These calculated values have been blurred a little, so none is exact

Within approximate HSE06 hybrid DFT, a vacant lanthanum site adjacent to fluorine at the oxygen position in A-type lanthana (remark: the host may rearrange around F_O–v_La(0); F_O–v_La can rearrange into a lower defect) is found to have a charge-state transition level (0/2-) under the CBM of 3.87 eV.